Neural-network predictions for known or invented materials (not first-principles results)

- melt-quenched amorphous Al-B-Zr-Nb-O (cation ratio Al:B:Zr:Nb = 50:21:18:11): ML-r²SCAN+rVV10 (remark: a learned potential made the glass) dens. 3.70 g/cc
- amorphous Zr52O27Si21 oxide: ML-r²SCAN+rVV10 (remark: a learned potential made the glass) dens. 4.45 g/cc
- amorphous cobalt-iron-boron (44 at.% Co, 36 at.% Fe and 20 at.% B): ML-r2SCAN meta-GGA (remark: a learned potential made the glass) dens. 7.89 g/cc
- amorphous nickel-iron-boron (45 at.% Ni, 41 at.% Fe and 14 at.% B): ML-r2SCAN meta-GGA (remark: a learned potential made the glass) dens. 8.01 g/cc
- melt-quenched amorphous IGZO (In:Ga:Zn = 55:34:11): ML-r²SCAN+rVV10 (remark: a learned potential made the glass) dens. 6.26 g/cc
- amorphous Ca82Zr18 oxide: ML-r²SCAN+rVV10 (remark: a learned potential made the glass) dens. 3.38 g/cc
- melt-quenched amorphous Zn-Zr-Hf-O (cation ratio Zn:Zr:Hf = 42:30:28): ML-r²SCAN+rVV10 (remark: a learned potential made the glass) dens. 6.85 g/cc
- amorphous W63Co29Hf8: ML-r2SCAN meta-GGA (remark: a learned potential made the glass) dens. 16.25 g/cc
- amorphous Te53Ti24La23 oxide: ML-r²SCAN+rVV10 (remark: a learned potential made the glass) dens. 5.34 g/cc
- melt-quenched amorphous yttrium-germanium-tellurium-sulfur (25 at.% Y, 15 at.% Ge, 42 at.% Te and 18 at.% S): ML-r²SCAN+rVV10 (remark: a learned potential made the glass) dens. 5.13 g/cc
- melt-quenched amorphous germanium-silicon-tellurium (72 at.% Ge, 8 at.% Si and 20 at.% Te): ML-r²SCAN+rVV10 (remark: a learned potential made the glass) dens. 5.17 g/cc
- amorphous Al41Cu35Si24 oxide: ML-r²SCAN+rVV10 (remark: a learned potential made the glass) dens. 3.53 g/cc